Tc-doped Al at 900 K
functional: ML-r2SCAN
free energy of segregation to grain boundaries: -0.3 eV